Estimates, from a fitted model

For each compound: ML-estimated energy gap [eV]; ML-estimated atomic volume [Å³]
AgI₄Tb = 3.0, 37
RbSr2Ag3S5 = 1.8, 24
O₇Rb₂Te₂ = 2.9, 15.8
Sr₃N₀.₈₇₄Tl₀.₀₄₆O₀.₀₆Sb = 1.1, 28
WSe₀.₉₄S₁.₀₆ = 1.8, 18.9
Rb2AlSbSe4 = 2.0, 32
K2Mo3O16S3 = 3.0, 14.8
SnZr₀.₆Ti₀.₄Se₃ = 0.79, 25